Machine-learning estimates, not calculations

Q: What does ML-r2SCAN+rVV10 give for a film of Ni(110) on Ga2Te5(100) (remark: this method failed a lab check: work of separation)?
A: The work of separation is 2.22 J/m².

Task: estimate the ML-r2SCAN+rVV10 result for a film of AuSn4(001) on VTc(100).
Answer: work of separation 3.3 J/m²